Calculated results with some random noise added

| Compound | Symmetry | Case | Functional | Migration barrier (along [0 0 1]) [eV] |
|---|---|---|---|---|
| HfO2 | Pca21 | Sr_Hf–V_Hf pair [-6], polar orthorhombic | approximate r2SCAN | 2.68 |